These calculated values have been blurred a little, so none is exact

According to approximate HSE06, Sn on the Hf site paired with Sr substituting for Hf in monoclinic HfO2 [P21/c] (remark: the host may rearrange around Sn_Hf–Sr_Hf(0); the host may rearrange around Sr_Hf(0)) has a neutral-state association energy of 0.18 eV.

At the approximate HSE06 level, Bi on Si's site next to Se on Si's site in c-Si shows a binding energy of the neutral pair of 1.34 eV.